# Learned estimates of DFT results for materials that may not exist

ML-r2SCAN+rVV10 run on orthorhombic AgSbP₂O₆ (Imma) finished: hole eff. mass = 2.27 m_0
ML-r2SCAN meta-GGA run on tetragonal InClF₂ (P4₂/mnm) finished: hole eff. mass = 2.37 m_0
ML-r2SCAN+rVV10, averaged at 300 K run on YUSe4 (C2/m) finished: ⟨mh*⟩ = 1.52 m_0
ML-r2SCAN meta-GGA run on monoclinic strontium potassium molybdenum oxide (Sr₂KMoO₆) (P2₁/c) finished: hole eff. mass = 12.0 m_0
ML-r2SCAN meta-GGA run on orthorhombic CsBF₄ (Pmn2₁) finished: hole eff. mass = 23.7 m_0
ML-HSE06 with spin-orbit coupling where it matters, averaged at 300 K, over all directions run on tetragonal Ga₂Na₂Si₃P₄S₄ (P-4), carriers: holes finished: average hole effective mass (HSE06) = 1.11 m_0
ML-r2SCAN meta-GGA run on tetragonal Cu₅Zn₆ScSeO₉ (P4/nmm) finished: hole eff. mass = 1.75 m_0
ML-r2SCAN+rVV10 run on monoclinic Cs₆I₅Br (C2/m) finished: hole eff. mass = 4.0 m_0
ML-r2SCAN meta-GGA run on orthorhombic Ir₃Cu₃Na₆Br₄Cl₈ (Pmn2₁) finished: hole eff. mass = 3.15 m_0
ML-r2SCAN+U run on monoclinic Ag₃FeP₂O₈ (C2/c) finished: hole eff. mass = 6.5 m_0
ML-r2SCAN+rVV10 run on C12H20SeS4 (P-1) finished: hole eff. mass = 7.0 m_0
ML-r2SCAN meta-GGA run on cubic TiCa₂SiO₆ (Fm-3m) finished: hole eff. mass = 1.57 m_0